# A fitted model's guesses for real and hypothetical materials (not first-principles results)

With ML-G0W0 with spin-orbit coupling, we obtain for ZnSiSb2 (No. 26) an estimated band gap of 0.5 eV. With ML-hybrid DFT (HSE06), we obtain for orthorhombic dysprosium indate (remark: 4f levels left out) an estimated band gap of 4.2 eV. With ML-hybrid DFT (HSE06), we obtain for Li3Ce2AgS6 (No. 12) an estimated band gap of 1.5 eV. With ML-hybrid DFT (HSE06), we obtain for KGdHfO4 (No. 63) an estimated band gap of 5.2 eV. Calculations on LiRaAsO4 (No. 156) with ML-hybrid DFT (HSE06) yield an estimated band gap of 5.6 eV. Calculations on Sc6O2N (No. 148) with ML-hybrid DFT (HSE06) yield an estimated band gap of 0.0 eV. Calculations on CaBrAlSi2 (No. 1) with ML-hybrid DFT (HSE06) yield an estimated band gap of 0.2 eV. With ML-hybrid DFT (HSE06), we obtain for Sr3Er2O5Br2 (I4/mmm) (remark: 4f levels left out) an estimated band gap of 5.1 eV.